Rough figures, taken from calculations and perturbed at random.

In this work, the pair binding energy (neutral defects, positive means attraction) for In on Sn's site next to a vacancy of Sn in α-SnO (P4/nmm) at the approximate HSE06 level is about 0.52 eV.
If you need the ΔEm for 3D migration for Al interstitial migration in GaAs (#216, zinc-blende, charge state +3), approximate HSE06 gives 0.31 eV.
Checked the approximate HSE06 (−1/0) level relative to the valence band maximum for the Zn–Bi complex (Zn(Si)–Bi(Si)) in diamond cubic Si (#227) and got 0.26 eV.
For diffusion of the Nb(Ni)-V(Ni) complex in NiSi (#62, orthorhombic), the migration barrier ΔEm in all three dimensions (upper limit) expected from approximate r2SCAN is about 2.5 eV.
For the H–vacancy complex (H(i)–V(As)) in ZB GaAs (remark: v_As–H_i(-2) can rearrange into a lower defect; v_As–H_i can rearrange into a lower defect; v_As can rearrange into a lower defect), the pair binding energy (n-type limit, EF = Ec, positive means attraction) expected from approximate HSE06 is about 1.80 eV.
The approximate PBE0 value of the (−2/−1) level relative to the valence band maximum for the Ga–Ga complex (Ga(Si)–Ga(Si)) in α-quartz SiO2 (#154) is about 3.96 eV.
Note that the approximate HSE06 pair binding energy (neutral defects, positive means attraction) for the Na–S complex (Na(i)–S(O)) in quartz (SiO2) (#154) is 0.40 eV.
Within approximate r2SCAN, the minimum energy found with respect to the nearest pair for charge 0 and defect–defect distance 4.33 Å for the N–Ge complex (N(O)–Ge(Al)) in α-Al2O3 (#167) comes to 0.93 eV.
The approximate HSE06 metastable (0/+1) level's depth below the conduction band minimum for the vacancy–B complex (V(N)–B(Si)) in beta-Si3N4 (#176) is about 5.3 eV.
Approximate r2SCAN predicts the migration barrier ΔEm in all three dimensions (upper limit) for diffusion of the In(Ti)-V(Ti) complex in Ti (#194, hcp) to be about 0.9 eV.
In this work, the maximum saddle-point energy of jumps in which the solute moves for diffusion of the As(Si)-V(Si) complex in NiSi (#62, orthorhombic) at the approximate r2SCAN level is about 1.4 eV.
In the case of Al0.5Ga0.5Sb/In0.125Al0.125Ga0.75Sb on InAs(001), the Ec(In0.125Al0.125Ga0.75Sb) - Ec(Al0.5Ga0.5Sb) from approximate HSE06 + spin-orbit coupling is -0.22 eV.
The approximate PBE0 functional places the (−2/−1) level relative to the valence band maximum for the Hf–Hf complex (Hf(Si)–Hf(Si)) in β-Si3N4 at 5.2 eV.
The approximate r2SCAN ΔEm for 3D migration for diffusion of the Ti(Ca)-V(Ca) complex in CaF2 (#225, fluorite-type, charge state 0) is 1.78 eV.
